Machine-learning estimates, not calculations

We ran ML-r2SCAN+rVV10 on monoclinic MgV<sub>2</sub>O<sub>6</sub>(10-1)/t-HfO<sub>2</sub>(001) and found that its work of separation is 1.11 J/m².
We ran ML-r2SCAN+rVV10 on cubic LuRh<sub>2</sub>(100)/orthorhombic HfSi(110) and found that its work of separation is 3.78 J/m².
When cubic LuRh<sub>2</sub>(111)/tetragonal ZnCN<sub>2</sub>(100) is calculated with ML-r2SCAN+rVV10 (remark: this method failed a lab check: work of separation), the work of separation is 2.16 J/m².
We ran ML-r2SCAN+rVV10 on P63/mmc Tb(10-10) on Im-3m Na(110) and found that its work of separation is 0.86 J/m².
We ran ML-r2SCAN+rVV10 on orthorhombic SrHfO<sub>3</sub>(001)/cubic MgAl<sub>2</sub>O<sub>4</sub>(110) and found that its work of separation is 2.83 J/m².
We ran ML-r2SCAN+rVV10 on pyrite-type PdSb<sub>2</sub>(100)/cubic KBr(100) (remark: this method failed a lab check: work of separation) and found that its work of separation is 0.26 J/m².
We ran ML-r2SCAN+rVV10 on MAX-phase V<sub>2</sub>GaC(10-10)/D88 Ti<sub>5</sub>Si<sub>3</sub>(10-10) and found that its work of separation is 3.18 J/m².
When the Zr(0001)/MoB<sub>2</sub>(01−12) interface is calculated with ML-r2SCAN+rVV10 (remark: this method has passed no lab check, and failed one on pairs that react), the work of separation is 4.75 J/m².
We ran ML-r2SCAN+rVV10 on Ru(0001) on Ti-ended Ti2SC(0001) (211 MAX structure) (remark: this method has passed no lab check, and failed one on pairs that react) and found that its work of separation is 5.33 J/m².
When hexagonal Zr(10-11)/rhombohedral Bi<sub>2</sub>Te<sub>3</sub>(0001) is calculated with ML-r2SCAN+rVV10 (remark: this method failed a lab check: work of separation), the work of separation is 2.38 J/m².
We ran ML-r2SCAN+rVV10 on orthorhombic Cu<sub>3</sub>Sn(100)/rhombohedral RhF<sub>3</sub>(01-12) (remark: this method failed a lab check: work of separation) and found that its work of separation is 1.84 J/m².
When orthorhombic Mo<sub>2</sub>C(111)/orthorhombic Rb<sub>2</sub>S<sub>3</sub>(110) is calculated with ML-r2SCAN+rVV10 (remark: this method failed a lab check: work of separation), the work of separation is 1.57 J/m².
When hexagonal Pt<sub>2</sub>B(0001)/rhombohedral Ti<sub>8</sub>C<sub>5</sub>(0001) is calculated with ML-r2SCAN+rVV10, the work of separation is 6.02 J/m².
We ran ML-r2SCAN+rVV10 on tetragonal TaP(001) grown on cubic K2PtCl6(100) (remark: this method failed a lab check: work of separation) and found that its work of separation is 1.99 J/m².
We ran ML-r2SCAN+rVV10 on R-3m Sb2Te2Se(0001) on Fm-3m Rb2O(111) and found that its work of separation is 0.34 J/m².
We ran ML-r2SCAN+rVV10 on Pnma Nb2C(011) on P63/mmc Ti2InN(0001) and found that its work of separation is 3.66 J/m².
We ran ML-r2SCAN+rVV10 on body-centered cubic Nb(110)/trigonal Co<sub>2</sub>AlSi<sub>2</sub>(01-11) and found that its work of separation is 3.83 J/m².
We ran ML-r2SCAN+rVV10 on the Mo(110)/LaAlO<sub>3</sub>(11−20) interface (remark: this method failed a lab check: a work of adhesion's change between two substrates) and found that its work of separation is 1.87 J/m².
We ran ML-r2SCAN+rVV10 on Fd-3m ScNi2(110) on Fm-3m LuN(100) (remark: this method failed a lab check: work of separation) and found that its work of separation is 2.76 J/m².
When orthorhombic Sr<sub>2</sub>Ta<sub>2</sub>O<sub>7</sub>(010)/cubic Si(110) is calculated with ML-r2SCAN+rVV10, the work of separation is 1.14 J/m².
When hexagonal Zr(10-10)/hexagonal MoTe<sub>2</sub>(0001) is calculated with ML-r2SCAN+rVV10 (remark: this method failed a lab check: work of separation), the work of separation is 1.38 J/m².
When cementite-type Cr<sub>3</sub>C(010)/MAX-phase Zr<sub>2</sub>InN(0001) is calculated with ML-r2SCAN+rVV10, the work of separation is 4.92 J/m².
When rhombohedral KSmS<sub>2</sub>(10-14)/B1 KI(110) is calculated with ML-r2SCAN+rVV10, the work of separation is 0.29 J/m².
When zircon-type YVO<sub>4</sub>(100)/cubic KBr(110) is calculated with ML-r2SCAN+rVV10, the work of separation is 0.68 J/m².